These calculated values have been blurred a little, so none is exact

1. 4H-SiC in P63mc, N at an interstitial site adjacent to substitutional P on the C site: approximate HSE06 (remark: N_i can rearrange into a lower defect) complex binding energy with E_F at mid-gap -0.29 eV